amorphous Ge–As–Sb–Te (25 at.% Ge, 12 at.% As, 15 at.% Sb and 48 at.% Te) was studied in ML-r2SCAN with HSE06's shift (remark: a learned potential made the glass; this method failed a lab check), where its predicted Tauc gap equals 0.50 eV.
Within ML-r2SCAN with HSE06's shift, amorphous Si37Zr32Ge31 oxide (remark: a learned potential made the glass; this method failed a lab check) is found to have a predicted Tauc gap of 5.65 eV.
amorphous Zr47Ta31Si16Cr6 oxide was studied in ML-r2SCAN with HSE06's shift (remark: a learned potential made the glass; this method failed a lab check), where its predicted Tauc gap equals 4.74 eV.
amorphous Si0.48B0.35Al0.17Ox was studied in ML-r2SCAN with HSE06's shift (remark: a learned potential made the glass; this method failed a lab check), where its predicted Tauc gap equals 7.45 eV.
Within ML-r2SCAN with HSE06's shift, amorphous Ba66Si22Fe12 oxide (remark: a learned potential made the glass; this method failed a lab check) is found to have a predicted Tauc gap of 4.41 eV.
Within ML-r2SCAN with HSE06's shift, amorphous Ta66Ti34 oxide (remark: a learned potential made the glass; this method failed a lab check) is found to have a predicted Tauc gap of 4.33 eV.
Within ML-r2SCAN with HSE06's shift, amorphous Hf0.42La0.29Al0.24Si0.05Ox (remark: a learned potential made the glass; this method failed a lab check) is found to have a predicted Tauc gap of 5.69 eV.
Within ML-r2SCAN with HSE06's shift, amorphous Hf0.65B0.35Ox (remark: a learned potential made the glass; this method failed a lab check) is found to have a predicted Tauc gap of 5.73 eV.